Surrogate-model predictions

a film of Nb3Ge (100) (Pm-3n) on Y2Si2O7 (110) (C2/m) was studied in ML-r2SCAN+rVV10 (remark: this method failed a lab check: work of separation), where its work of interfacial separation equals 1.31 J m⁻². Within ML-r2SCAN+rVV10, a film of MgAu (100) (Pm-3m) on SrHBr (001) (P4/nmm) (remark: this method failed a lab check: work of separation) is found to have a work of interfacial separation of 0.34 J m⁻². Within ML-r2SCAN+rVV10, a film of Ho (10-10) (P63/mmc) on RuP2 (010) (Pnnm) (remark: this method failed a lab check: work of separation) is found to have a work of interfacial separation of 3.49 J m⁻². Within ML-r2SCAN+rVV10, a film of K (110) on TiSi-terminated Mn5Si3-structured Ti5Si3 (10−11) (remark: this method has passed no lab check, and failed one on pairs that react) is found to have a work of separation (WoS) of 0.94 J m⁻². Within ML-r2SCAN+rVV10, a film of Ti5Te4 (110) (I4/m) on In (001) (I4/mmm) is found to have a work of interfacial separation of 0.65 J m⁻². Within ML-r2SCAN+rVV10, a film of Ir4Si5 (001) (P21/m) on Ge2As2Te5 (0001) (P-3m1) (remark: this method failed a lab check: work of separation) is found to have a work of interfacial separation of 1.01 J m⁻². Fm-3m Cu(110) on Pnma MoGe2(100) was studied in ML-r2SCAN+rVV10, where its work of interfacial separation equals 3.19 J m⁻². Within ML-r2SCAN+rVV10, I41/a SrZnF4(001) on Cmc21 Bi2SiO5(100) is found to have a work of interfacial separation of 1.68 J m⁻². a film of Co2Al9 (101) (P21/c) on Pb (111) (Fm-3m) was studied in ML-r2SCAN+rVV10, where its work of interfacial separation equals 1.74 J m⁻². a film of Th (100) (Fm-3m) on BeS (100) (F-43m) was studied in ML-r2SCAN+rVV10 (remark: this method failed a lab check: work of separation), where its work of interfacial separation equals 1.79 J m⁻². a film of SrNbO3 (010) (Pnma) on Fe3O4 (100) (Fd-3m) was studied in ML-r2SCAN+rVV10, where its work of interfacial separation equals 2.91 J m⁻². a film of Pt2B (0001) (P63/mmc) on LiTaO3 (11-20) (R3c) was studied in ML-r2SCAN+rVV10 (remark: this method failed a lab check: work of separation), where its work of interfacial separation equals 1.23 J m⁻². R-3m As(0001) on P63/mmc Zr(0001) was studied in ML-r2SCAN+rVV10, where its work of interfacial separation equals 1.99 J m⁻². a film of FeCo (110) (Pm-3m) on Pt2Te3 (0001) (R-3m) was studied in ML-r2SCAN+rVV10, where its work of interfacial separation equals 1.66 J m⁻². Within ML-r2SCAN+rVV10, a film of TaTe2 (20-1) (C2/m) on YMg (111) (Pm-3m) is found to have a work of interfacial separation of 1.72 J m⁻². Within ML-r2SCAN+rVV10, a film of NbSb2 (10-1) (C2/m) on LiCoO2 (0001) (R-3m) (remark: this method failed a lab check: work of separation) is found to have a work of interfacial separation of 0.65 J m⁻². Within ML-r2SCAN+rVV10, P213 OsSi(100) on Fd-3m Si(111) is found to have a work of interfacial separation of 3.68 J m⁻². Within ML-r2SCAN+rVV10, a film of Ca (100) (Fm-3m) on HoS (100) (Fm-3m) is found to have a work of interfacial separation of 1.29 J m⁻². Cmcm SrSn(010) on P-31m SrSb2O6(11-20) was studied in ML-r2SCAN+rVV10 (remark: this method failed a lab check: work of separation), where its work of interfacial separation equals 1.67 J m⁻². a film of Fe (110) on rock salt-structured HfC (110) was studied in ML-r2SCAN+rVV10 (remark: this method has passed no lab check, and failed one on pairs that react), where its work of separation (WoS) equals 4.75 J m⁻². a film of Cu (001) on scheelite-structured LiYF4 (112) was studied in ML-r2SCAN+rVV10 (remark: this method failed a lab check: a work of adhesion's change between two substrates), where its work of separation (WoS) equals 0.47 J m⁻². a film of WN (10-12) (P-6m2) on TaVO5 (100) (Pnma) was studied in ML-r2SCAN+rVV10 (remark: this method failed a lab check: work of separation), where its work of interfacial separation equals 1.32 J m⁻². Within ML-r2SCAN+rVV10, a film of Ag3Sn (100) (Pmmn) on YZn (100) (Pm-3m) is found to have a work of interfacial separation of 2.32 J m⁻². Within ML-r2SCAN+rVV10, a film of MoB2 (01-12) (R-3m) on YF3 (010) (Pnma) (remark: this method failed a lab check: work of separation) is found to have a work of interfacial separation of 0.67 J m⁻². Within ML-r2SCAN+rVV10, a film of TmIn3 (110) (Pm-3m) on Ho (0001) (P63/mmc) is found to have a work of interfacial separation of 2.61 J m⁻². Within ML-r2SCAN+rVV10, a film of TbAs (100) (Fm-3m) on LaMg (100) (Pm-3m) is found to have a work of interfacial separation of 2.04 J m⁻². Within ML-r2SCAN+rVV10, a film of CoAl (110) (Pm-3m) on Ag (110) (Fm-3m) is found to have a work of interfacial separation of 2.51 J m⁻². a film of Ta2AlC (0001) (P63/mmc) on SrMg2As2 (10-11) (P-3m1) was studied in ML-r2SCAN+rVV10 (remark: this method failed a lab check: work of separation), where its work of interfacial separation equals 1.74 J m⁻². Within ML-r2SCAN+rVV10, P63/mmc Tm(0001) on P63mc CdBr2(0001) [4H polytype] (remark: this method failed a lab check: work of separation) is found to have a work of interfacial separation of 1.13 J m⁻². Within ML-r2SCAN+rVV10, a film of Ta2N (10-10) (P-31m) on CaTe (100) (Fm-3m) (remark: this method failed a lab check: work of separation) is found to have a work of interfacial separation of 1.29 J m⁻². a film of Ta (100) (Im-3m) on BaBr2 (100) (Pnma) was studied in ML-r2SCAN+rVV10 (remark: this method failed a lab check: work of separation), where its work of interfacial separation equals 0.74 J m⁻². Within ML-r2SCAN+rVV10, P-6m2 MoC(10-10) on Fd-3m NdMg2(110) is found to have a work of interfacial separation of 3.23 J m⁻².